Machine-learning estimates, not calculations

At the ML-estimated r2SCAN+rVV10 level, a ZrTe(10-10) [P-6m2]/PdSi(101) [Pnma] stack shows an ideal work of separation of 0.89 J/m².
According to ML-estimated r2SCAN+rVV10, Im-3m W(100) on I4/mcm TlInTe2(211) (remark: this method failed a lab check: work of separation) has an ideal work of separation of 2.54 J/m².
At the ML-estimated r2SCAN+rVV10 level, Cu₃Au(111) on a Ti-ended TiB₂(0001) substrate (remark: this method has passed no lab check, and failed one on pairs that react) shows an ideal work of separation of 4.24 J/m².
At the ML-estimated r2SCAN+rVV10 level, Pm-3n Cr3Si(100) on P6/mmm FeSn(0001) shows an ideal work of separation of 4.39 J/m².